Machine-learning estimates, not calculations

With ML-HSE06, we obtain for the nearest-neighbour pair of substitutional Te on the O site and the Ba_Hf substitutional defect in m-HfO2 (remark: shallow levels aren't counted) a position of the +2/0 level above the VBM of 2.19 eV. With ML-HSE06, we obtain for Mn at an interstitial site in the first coordination shell of an extra N atom between lattice sites in diamond cubic Si a binding energy (positive if they attract) (between neutral defects) of 2.47 eV. With surrogate r2SCAN, we obtain for diffusing Cu interstitials carrying total charge +2 in θ-Al2O3 an activation energy for migration of 0.49 eV. Calculations on Na_C–V_C pair in TaC (rock-salt) with surrogate r2SCAN yield an energy barrier for diffusion (excluding formation) of 4.15 eV.